# Estimates from a network trained on simulations for possibly hypothetical materials

With ML-r2SCAN+U, we obtain for Na9Tl3NiCo7W6O32 (#1) a predicted band gap of 1.52 eV.
With ML-r²SCAN, we obtain for a RbTiSbO4(10-1) slab (#11) an ionization potential of 5.23 eV.
With ML-r2SCAN+rVV10 with HSE06 band edges, we obtain for a film of tetragonal BaSrTi2O6(100) [perovskite (110)] on tetragonal AcOBr(001) a valence band discontinuity ΔE_v (positive if higher in the film) of 0.19 eV.
With ML-r²SCAN, we obtain for a BeB2S4(001) slab (#121) a surface energy per unit area of 0.56 J m⁻².
With ML-r2SCAN with HSE06 band edges, we obtain for the C_O defect in Na2PdO2 (#97) (growth conditions giving the lowest defect formation energy) (remark: further charges may be stable) a formation energy with the Fermi level at midgap of 6.50 eV.
With ML-DD-RSH-CAM, we obtain for the V_H defect in Na2MgH4 (#139) (remark: further charges may be stable) a (−/0) charge transition level above the VBM of 4.99 eV.
Calculations on Cu5F8 (#12) with ML-r²SCAN yield a plasma energy of 0.85 eV.
Calculations on Sr2LiMgW2F16 (#2) with ML-HSE06 yield a predicted band gap of 1.75 eV.
With ML-r²SCAN, we obtain for BaGeTeO6 (P312) (at 300 K) an isotopically pure κ_ph of 8.2 W/(m K).
Calculations on CdInPSe (#160) with ML-r2SCAN+rVV10 (remark: without LO-TO splitting) yield a highest optical phonon frequency at Γ of 300 1/cm.
Calculations on amorphous germanium-arsenic-tellurium (46 at.% Ge, 39 at.% As and 15 at.% Te) with ML-r2SCAN+rVV10 (remark: a learned potential made the glass) yield an E_form of 0.11 eV/atom.
With ML-r2SCAN+D3, we obtain for amorphous germanium-arsenic-sulfur (4 at.% Ge, 14 at.% As and 82 at.% S) (remark: a learned potential made the glass) an E_form of -0.01 eV/atom.
With ML-r2SCAN+rVV10, we obtain for amorphous Zn51Ge26W23 oxide (remark: a learned potential made the glass) a Young's modulus of 62 GPa.
Calculations on In0.25Al0.25Ga0.5As/In0.1875Al0.75Ga0.0625As on InP(001) with ML-HSE06+SOC (remark: this method failed a lab check) yield a conduction band discontinuity ΔE_c (positive if higher in the second layer) of 0.42 eV.
With ML-RPBE, we obtain for a Sr2Ge(10-10) slab (#189) a RPBE-calculated nitrogen adsorption energy ΔE_N* of -0.18 eV.
Calculations on amorphous Al-Si-Sr-O (cation ratio Al:Si:Sr = 43:41:16) with ML-r²SCAN (remark: a learned potential made the glass) yield a low-frequency dielectric constant of 6.94.
With ML-r²SCAN, we obtain for amorphous Ti-Mg-Si-O (cation ratio Ti:Mg:Si = 65:23:12) (remark: a learned potential made the glass) an E_form of -2.91 eV/atom.
With ML-r2SCAN+U+rVV10, we obtain for Mg4CuNi3O13 (#1) a bulk modulus B_0 of 138 GPa.
With ML-r²SCAN, we obtain for YMg2ScIn (#2) a plasma energy of 2.65 eV.
With ML-r2SCAN+rVV10 with HSE06 band edges, we obtain for monolayer α-In2Se3 (tetrahedral In down) contacted by NiSi2(111) (remark: this method failed a lab check) an E_c − E_F at the interface of 0.51 eV.
Calculations on Ca6Al2Sb6Se21 (#14) (at 300 kelvin) with ML-r²SCAN yield an isotopically pure κ_ph of 0.60 W/(m K).
Calculations on the a-HfSiO4/largely disordered Lu interface, with 4.5 O/nm² at the interface with ML-r²SCAN (remark: a learned potential made the glass; this method failed a lab check) yield an EWF of 3.64 eV.
Calculations on the rhombohedral MgCN2(01-12)/GaSe(0001) [P63/mmc] interface with ML-r2SCAN+rVV10 (remark: this method failed a lab check) yield an ideal work of separation (W_sep) of 0.27 J m⁻².
Calculations on the V3Ir/AlGaN2(0001) contact with ML-r2SCAN with HSE06 band edges (remark: this method failed a lab check) yield an E_c − E_F at the interface of 0.92 eV.
Calculations on Rb2AlSbH2 (#5) with ML-r2SCAN+rVV10 yield a m_h of 1.27 m_e.
Calculations on Sr3Al2P4 (#15) with ML-r²SCAN yield a shear modulus μ of 33.4 GPa.
Calculations on a Ti12RuO11(101) slab (#10) with ML-r²SCAN yield an E_vac − E_F of 3.22 eV.
With ML-r²SCAN, we obtain for the (310) surface of YCo4Ge6 (I-42m) a surface energy per unit area of 1.35 J m⁻².
With ML-r²SCAN, we obtain for the CaMg2/SiGe(100) contact an interface energy of -0.21 J m⁻².
Calculations on Mg2Sn2As3P (#43) with ML-DD-r2SCANH with spin-orbit coupling yield a predicted band gap of 1.54 eV.
With ML-HSE06, we obtain for Sb on Sn's site in Li4Sn3Se8 (R-3m) (remark: further charges may be stable) a (0/+) charge transition level above the VBM of 0.82 eV.
With ML-r²SCAN, we obtain for ZrSc8Ga5Co4Ru2 (#139) a bulk modulus B_0 of 111 GPa.